Q: What does ML-r2SCAN, quasi-harmonic to first order give for La3Cu2Zn4 (P-3m1, trigonal)?
A: The r²SCAN orientation-averaged coefficient of linear thermal expansion at 300 K is 16 10⁻⁶/K.